crystal  space group  system  theory  remark  result
RuIrSb2Te2  P21/c  Sn on Ir's site, in the growth that favours it most  ML-r2SCAN with HSE06 band edges  further charges may be stable  formation energy with Fermi level in mid gap 2.0 eV
BeCdTe2  Cm  tellurium vacancy (V(Te))  ML-r2SCAN+rVV10 with HSE06 band edges  further charges may be stable  transition level above valence band (0/-1) 1.7 eV
KGa3F10  Fm-3m  calculated at 300 K  ML-DFT-r2SCAN  -  isotopically pure lattice thermal conductivity 1.6 W/(m K)
LuAl3C3  Pbca  -  ML-DFT-r2SCAN  without LO-TO splitting  top optical phonon 881 cm⁻¹
junction between MgSe0.5625S0.4375 and aluminum arsenide on GaAs(001)  -  -  ML-HSE06 with spin–orbit coupling  this method failed a lab check  hole barrier from the first layer into the second -1.6 eV
YRhSb2  P4/nmm  -  ML-r2SCAN+rVV10  -  estimated band gap 0.0 eV
ML α-In2Se3 (octahedral indium down) contacted by graphite  -  -  ML-r2SCAN+rVV10 with HSE06 band edges  this method failed a lab check  electron barrier -0.2 eV
crystalline Sn3AlC4–a-HfO2 interface, with 2 O/nm² at the interface  -  -  ML-DFT-r2SCAN  a learned potential made the glass  unrelaxed work of separation 2.7 J/m²